Estimated by a model fitted to DFT

Calculations on I$_{O}$-Ta$_{Hf}$ in m-hafnium oxide with ML-HSE06 yield an association energy (neutral defects, isolated defects minus complex) of 1.15 eV.